Estimates from a network trained on simulations for known or invented materials

Task: estimate the ML-HSE06+SOC result for the GaSb₀.₈₇₅As₀.₁₂₅–Hg₀.₁₈₇₅Zn₀.₈₁₂₅Se₀.₂₅Te₀.₇₅ heterointerface, pseudomorphic on GaSb(001) (remark: this method failed a lab check).
Answer: band offset VBM(first layer) − VBM(second layer) 0.63 eV